ML estimates for known or invented materials (not calculations).

film of MoN(11-20) (P63mc) on RbLuS2(0001) (R-3m)
functional: ML-r2SCAN+rVV10 with HSE06 band edges
remark: this method failed a lab check
barrier height ΦBn: 2.96 eV

AuGa/BeTe(110) stack
functional: ML-r2SCAN with HSE06 band edges
remark: this method failed a lab check
barrier height ΦBn: 1.74 eV

Al3Sc(111)/MgO(001) (rock salt type) stack
functional: ML-r2SCAN+rVV10
remark: this method failed a lab check
interfacial work of separation: 0.63 J/m2

glassy Al0.72Ba0.28O1.06N0.2
functional: ML-r²SCAN
remark: a learned potential made the glass
low-frequency dielectric constant: 10.9

Mo4W4V (space group Fmmm)
functional: ML-r²SCAN
estimated VBM–CBM gap: 0.00 eV

CaBi2/Si(111) stack, with Y segregated at the interface
functional: ML-r²SCAN
interface energy: -0.13 J/m2

SnScSb (space group P4/nmm), (001) surface plane
functional: an ML model of the study of adsorption in HSE06+D4 (starting from r2SCAN's structures)
adsorption energy of oxygen from HSE06 with the D4 dispersion correction: -0.35 eV

AuNi4La (space group P6222), (10-10) surface plane
functional: an ML model of the study of adsorption in HSE06 (starting from r2SCAN's structures)
E_ads of CO (HSE06): -2.27 eV

AuIn9Ti5Zr12La (space group Pmm2)
functional: ML-r²SCAN
plasma frequency: 1.91 eV

NiPuO8Ce2 (space group C2/m)
functional: ML-r2SCAN+rVV10
heat of formation: -2.97 eV atom⁻¹

Fe2DySi2 (space group P-3m1)
functional: ML-r2SCAN, from the Fermi surface
average Drude plasma frequency: 3.30 eV

glassy (Al2O3)0.479(La2O3)0.231(HfO2)0.291
functional: ML-r2SCAN+rVV10
remark: a learned potential made the glass
formation energy: -3.49 eV atom⁻¹

Au2(N2O4)(HPO3)2·4H2O (space group P-1)
functional: ML-r²SCAN
heat of formation: -1.02 eV atom⁻¹

Cu3Tl3Mg2CaTe9 (space group Cc)
functional: ML-r²SCAN
static dielectric constant κ: 17.1

glassy Si17As25Te58 (at.%)
functional: ML-r2SCAN+rVV10
remark: a learned potential made the glass
formation energy: 0.06 eV atom⁻¹

InGa5Se (space group P4/mmm), diffusion of interstitial Se, path: the easiest
functional: ML-r2SCAN on a learned potential's paths
barrier height for migration: 0.45 eV